Surrogate-model predictions for real and hypothetical materials (not calculations)

According to ML-HSE06, Sn_Tl in Tl3SbS3 in R3m (remark: further charges may be stable) has a (+/0) donor level above the valence band of 1.68 eV.
At the ML-r²SCAN level, a (010) slab of Ag5Rh4W6 in P2 shows a surface energy per unit area of 1.12 J/m^2.
According to ML-r2SCAN with HSE06's shift, non-crystalline Al2O3-MgO-HfO2-Nb2O5 (29.2 mol% MgO, 24.8 mol% HfO2 and 4.4 mol% Nb2O5, balance Al2O3) (remark: a learned potential made the glass; this method failed a lab check) has a predicted Tauc optical gap of 4.76 eV.
According to ML-r²SCAN, V2AgGe2Se5S2 in P-42m has a plasma energy ħω_p of 0.98 eV.
According to ML-r²SCAN, LiCeSi2 in Pnma has a shear elastic modulus of 50 GPa.
According to ML-r²SCAN, Li12UN6 in I212121 has an α_V/3 at 300 K of 19.5 ×10⁻⁶ K⁻¹.
At the ML-r²SCAN level, YScTa3B6 in Amm2 shows a compression modulus of 219 GPa.
At the ML-r2SCAN+rVV10 with HSE06 band edges level, the Ir(100)/Cs2TeCl6(100) interface (remark: this method failed a lab check) shows an n-type Schottky barrier height of 1.46 eV.
According to ML-r2SCAN and r2SCAN+rVV10, Na2BeBr4 in P4_2/m has an ε_∞ of 2.94.
According to ML-r2SCAN with HSE06 band edges, V on Sn's site in TiSn2O4 in P42/mbc (remark: further charges may be stable) has a (0/−) acceptor level above the valence band of 1.73 eV.
At the ML-r2SCAN+rVV10 level, non-crystalline Ge32Se13Si28Te27 (remark: a learned potential made the glass) shows a Young's modulus of 39.5 GPa.
According to ML-GW (G0W0@HSE06), Ag2SnO2S in C2/m has a predicted band gap E_g of 1.36 eV.